Estimated by a model fitted to DFT

ML-r2SCAN+rVV10 run on Ti2O(0001)/Cu2ZnGeS4(001) (remark: this method failed a lab check: work of separation) finished: work of interfacial separation = 3.46 J/m2
ML-r2SCAN+rVV10 run on hexagonal NbN(10-10)/hexagonal La(0001) finished: work of interfacial separation = 2.74 J/m2
ML-r2SCAN+rVV10 run on MoSe2(0001)/Mg2PN3(100) finished: work of interfacial separation = 0.45 J/m2
ML-r2SCAN+rVV10 run on CuScO2(10-10)/CaSc2O4(100) finished: work of interfacial separation = 1.87 J/m2
ML-r2SCAN+rVV10 run on NbAu2(10-11)/Ir(100) finished: work of interfacial separation = 4.87 J/m2
ML-r2SCAN+rVV10 run on Ta6S(100)/Ta(110) finished: work of interfacial separation = 4.31 J/m2
ML-r2SCAN+rVV10 run on NbTe2(10-1)/Fe(110) finished: work of interfacial separation = 1.78 J/m2
ML-r2SCAN+rVV10 run on Ibam Ba2ZnSb2(110) on Ibam Ba2ZnBi2(011) finished: work of interfacial separation = 1.07 J/m2